Estimates for ideal, clean interfaces

When an orthorhombic Ga(111)/orthorhombic PtGe₂(010) junction is calculated with surrogate r2SCAN+rVV10, the work of interfacial separation is 1.9 J/m^2.

We ran surrogate r2SCAN+rVV10 on a monoclinic Ni₃Sn₄(001)/hexagonal C(0001) junction and found that its work of interfacial separation is 0.4 J/m^2.